Rough figures, taken from calculations and perturbed at random

formula  system  functional  binding energy (positive if they attract) (Ca_Hf(-2) + N_O(+4) → Ca_Hf–N_O(+2)) [eV]
monoclinic HfO2  Ca_{Hf}–N_{O} center  approximate HSE06  2.49